orthorhombic SrMg5Zn2 intermetallic (space group No. 71) was studied in ML-DFT (r2SCAN), where its elastic stiffness C33 equals 66 GPa.

Antisite silver on the manganese sublattice in trigonal AgMnSbS3 (space group No. 156) was studied in ML-r2SCAN with HSE06 band edges (remark: further charges may be stable), where its donor ionization energy (+/0) equals 1.56 eV.

monoclinic U2Mn2CrAgS8 (space group No. 10) was studied in ML-r2SCAN+rVV10, where its ρλ along the worst axis equals 292 ×10⁻¹⁶ Ω m².

tetragonal ScRhAs2 (scandium rhodium arsenide) (space group No. 129) was studied in ML-DFT (r2SCAN), where its cohesive energy with SOC equals 4.62 eV per atom.

Within ML-r2SCAN+rVV10, a neutral vacancy on the selenium sublattice in cubic K2Pb2Se3 (potassium lead selenide) (space group No. 199) is found to have a M_tot(with vacancy) − M_tot(pristine) of -0.002 μB.

Within ML-DFT (r2SCAN), orthorhombic NiAg32Pd24Rh7 intermetallic (space group No. 71) is found to have a reflectivity (650 nm) of 65.2 %.

Ho8CSe3S4 (space group R-3m) was studied in ML-DFT (r2SCAN), where its lowest plasmon excitation energy equals 17.6 eV.

LiTl2CuSe4 (space group I-4) was studied in ML-hybrid DFT (HSE06), where its magnetic moment equals 0.000 μB per atom.

Within ML-r2SCAN+U, orthorhombic KNiIrF6 (potassium nickel iridium fluoride) (space group No. 74) is found to have a predicted V(dE_g/dV) of -0.87 eV.

Within ML-r2SCAN+rVV10, tetragonal Rb2TaSeCl5 (space group No. 107) is found to have a me* (∥ ab) of 1.58 m₀.

Mg11Rh4In9 (space group Cmmm) was studied in ML-DFT (r2SCAN), where its minimum plasma frequency equals 3.52 eV.

Within ML-r2SCAN shifted to the HSE06 gap, CaSiO3 (space group Cmcm) is found to have an index of refraction at 589 nm of 1.78.

Within ML-r2SCAN shifted to the HSE06 gap + SOC, tetragonal Mg3SnSe4 (magnesium tin selenide) (space group No. 121) is found to have a predicted absorption onset relative to the band gap of 0.299 eV.

monoclinic Li4NiRhO6 (lithium nickel rhodium oxide) (space group No. 5) was studied in ML-r2SCAN+U, where its maximum local magnetic moment equals 1.09 μB.

the C2/m Ni3Sn4(001)/Im-3m sodium(110) interface was studied in ML-r2SCAN+rVV10, where its closest atomic contact across the interface equals 2.78 Å.

Ho3AlO6 (space group Cmc21) was studied in ML-DFT (r2SCAN), where its largest shear component of the piezoelectric strain tensor equals 5.6 pC/N.